A fitted model's guesses for materials that may not exist (not calculations).

At the ML-r2SCAN+rVV10 with HSE06 band edges level, a GaP (110) (F-43m)/InSbS3 (001) (Pnma) junction shows an E_c(GaP) - E_c(InSbS3) of 1.1 eV.
According to ML-DFT-r2SCAN, TaMnAu4 (P4/mmm) has a longitudinal speed of sound of 3.6 km/s.
According to ML-r2SCAN with HSE06 band edges, Ti_Cu in BaCuFSe (No. 129) (remark: further charges may be stable) has a (0/+) thermodynamic transition level below the conduction band edge of 1.0 eV.
At the ML-r2SCAN shifted to the HSE06 gap level, Na3GaF6 (sodium hexafluorogallate) (No. 15) shows an optical birefringence at 589 nm of 0.003.
According to ML-DFT-r2SCAN, Al2Fe3Sc (No. 194) has a Young's modulus of 161 GPa.
At the ML-DFT-r2SCAN level, BaBi4O13Te2 (No. 14) (300 K) shows an isochoric heat capacity per unit volume of 2.1 MJ/(m³ K).
At the ML-DFT-r2SCAN level, La3Pd4Al (I4/mmm) shows a resistivity × MFP along the best axis of 16 ×10⁻¹⁶ Ω m².
According to ML-DFT-r2SCAN, Co2NbZn (No. 59) has a Fermi velocity v_F (rms) of 3.0 ×10⁵ m/s.
According to ML-DFT-r2SCAN, Ga3O4Sr2 (No. 12) has a resistivity × MFP along the best axis of 23 ×10⁻¹⁶ Ω m².
According to ML-DFT-r2SCAN, LaZn8InPdPt (P4/mmm) has an energy width ΔE of the hyperbolic window of 0.00 eV.
According to ML-r2SCAN+U, BaCo2Si2 (No. 139) has a Θ_CW of -14 K.
According to ML-r2SCAN+rVV10, GeK4S12Sb4 (No. 15) has a second-order elastic constant C33 of 35 GPa.
At the ML-DFT-r2SCAN level, CrMoO6 (No. 1) shows a F_vib(50 K) of 77 meV atom⁻¹.
At the ML-DFT-r2SCAN level, As2Au9La (No. 166) shows a magnetic moment of 0.00 μB/atom.
At the ML-DFT-r2SCAN level, Ni2TaGa (P63/mmc) shows a maximum plasma energy ħω_p of 2.9 eV.
At the ML-DFT-r2SCAN level, MoZr3 (No. 221) shows a ρ_0 × λ of 7 ×10⁻¹⁶ Ω m².